Rough figures, taken from calculations and perturbed at random.

The migration barrier (in all three dimensions) obtained with approximate r2SCAN for diffusion of arsenic-site phosphorus via arsenic vacancies in zinc-blende AlAs (q=-1) is 2.6 eV.
Property: migration barrier (along [0 1 0]); system: He migration by the interstitial mechanism in Al2O3 (C2/m, θ-phase, charge 0); approximate r2SCAN value: about 1.05 eV.
The migration barrier (in all three dimensions) that approximate HSE06 assigns to Mg migration by the vacancy mechanism in BN (F-43m, zinc-blende, on B's site, paired with a vacancy of B, charge -4) (remark: The guest and the vacancy have formal charges of one sign, so they may repel, and be kept together only by the definition) is about 3.68 eV.
The approximate HSE06 functional places the migration barrier (in all three dimensions) for manganese hopping between interstitial positions in zinc-blende BAs (q=0, unpaired electrons: 3) at about 1.80 eV.
The approximate HSE06 prediction for the migration barrier (in all three dimensions) of diffusion of sulfur-site selenium via sulfur vacancies in zinc-blende ZnS (q=+2) is about 1.91 eV.
Approximate r2SCAN puts the migration barrier (in all three dimensions) for bromine hopping between interstitial positions in zinc-blende BN (q=-1) at 4.2 eV.
The table lists the approximate HSE06 migration barrier (in all three dimensions) for antimony hopping between interstitial positions in zinc-blende GaP (q=+1) as 0.93 eV.
Approximate HSE06 migration barrier (along [0 0 1]) for antimony hopping between interstitial positions in zircon-type HfSiO4 (q=+3): about 1.9 eV.
Q: What is the approximate HSE06 migration barrier (along [0 0 1]) for silicon hopping between interstitial positions in rutile TiO2 (q=+4)? A: 0.05 eV.
Using approximate HSE06, we find that the migration barrier (along [0 1 0]) for nitrogen hopping between interstitial positions in θ-Al2O3 (q=-3) is about 1.29 eV.
Based on approximate r2SCAN, the migration barrier (along [1 0 0]) for chromium hopping between interstitial positions in rutile GeO2 (q=+3, unpaired electrons: 3) is estimated at 1.59 eV.
We report the approximate HSE06 migration barrier (within the (0 0 1) plane) for H migration by the interstitial mechanism in WS2 (P63/mmc, bulk 2H, charge -1) (remark: r2SCAN's barrier changed by -0.10 eV from the smaller supercell to the larger, so it may not be converged in the cell's size) as 0.30 eV.
For a system consisting of W migration by the vacancy mechanism in TiC (Fm-3m, rock-salt, on Ti's site, paired with a vacancy of Ti) (remark: The C atoms round a vacancy of Ti can bond to each other in many ways, of which a search meets only some), the approximate r2SCAN migration barrier (in all three dimensions) is about 7.2 eV.
With exchange and correlation described by approximate r2SCAN, the migration barrier (along [0 1 0]) for zinc hopping between interstitial positions in β-Ga2O3 (q=+2) is 0.71 eV.
The approximate HSE06 data give the migration barrier (within the (0 0 1) plane) for diffusion of silicon-site tin via silicon vacancies in 4H-SiC (q=0, unpaired electrons: 2) as about 5.8 eV.
